Estimates, from a fitted model

For each compound: ML-estimated fundamental gap [eV]; ML-estimated formation energy [eV/atom]; ML-estimated Debye characteristic temperature [K]
Cs0.8Rb0.2NiF3, 4.88 -2.58 280
Cr5Se2Br3O10, 2.01 -1.64 340
InGeIO3, 2.94 -1.61 240
Li2SiSeO6, 5.45 -2.02 600
CsZr1.25W0.75O6, 3.59 -2.88 340
La2V2O9N, 3.12 -2.79 370
Dy2ZrS5, 1.58 -2.13 320
Ge2S, 1.03 -0.24 270